A fitted model's guesses for known or invented materials (not first-principles results)

ML-r2SCAN+rVV10 run on Rb2KRuBr6 [Cmme] finished: magnetic energy difference ΔE = E_other − E_FM (lowest-energy other order) = -1 meV per magnetic atom
ML-r2SCAN+U run on Ca6SrNi2O9 [I4mm] finished: magnetic energy difference ΔE = E_other − E_FM (lowest-energy other order) = -63 meV per magnetic atom
ML-r2SCAN+U run on Mg19FeO20 [C2/m] finished: magnetic energy difference ΔE = E_other − E_FM (lowest-energy other order) = -4 meV per magnetic atom
ML-r2SCAN meta-GGA run on Mg2FeAlO5 [Ima2] finished: magnetic energy difference ΔE = E_other − E_FM (lowest-energy other order) = -175 meV per magnetic atom
ML-r2SCAN+rVV10 run on Mn2TaS3 [P-6m2] finished: magnetic energy difference ΔE = E_other − E_FM (lowest-energy other order) = -114 meV per magnetic atom
ML-r2SCAN meta-GGA run on TiAuOs2 [Fm-3m] finished: magnetic energy difference ΔE = E_other − E_FM (lowest-energy other order) = 1 meV per magnetic atom
ML-r2SCAN meta-GGA run on BeNiS2 [P3m1] finished: magnetic energy difference ΔE = E_other − E_FM (lowest-energy other order) = -34 meV per magnetic atom
ML-r2SCAN+U run on Na3MoO5 [P63mc] finished: magnetic energy difference ΔE = E_other − E_FM (lowest-energy other order) = -1 meV per magnetic atom
ML-r2SCAN meta-GGA run on V7Os6 [P-1] finished: magnetic energy difference ΔE = E_other − E_FM (lowest-energy other order) = -2 meV per magnetic atom
ML-r2SCAN meta-GGA run on Sr4Ce2O7 [Cmce] finished: magnetic energy difference ΔE = E_other − E_FM (lowest-energy other order) = 0 meV per magnetic atom
ML-r2SCAN+rVV10 run on AgMoO2F [P3121] finished: magnetic energy difference ΔE = E_other − E_FM (lowest-energy other order) = -6 meV per magnetic atom
ML-r2SCAN+U run on Rh11VO18 [Pc] finished: magnetic energy difference ΔE = E_other − E_FM (lowest-energy other order) = -3 meV per magnetic atom
ML-r2SCAN meta-GGA run on MoZrO [Imma] finished: magnetic energy difference ΔE = E_other − E_FM (lowest-energy other order) = -1 meV per magnetic atom
ML-HSE06 hybrid DFT run on Th2MgNi3O8 [P-1] finished: magnetic energy difference ΔE = E_other − E_FM (lowest-energy other order) = -39 meV per magnetic atom
ML-r2SCAN+rVV10 run on Cu4HfO4 [R3] finished: magnetic energy difference ΔE = E_other − E_FM (lowest-energy other order) = -9 meV per magnetic atom
ML-r2SCAN meta-GGA run on BaCu3SbO5 [P2221] finished: magnetic energy difference ΔE = E_other − E_FM (lowest-energy other order) = -17 meV per magnetic atom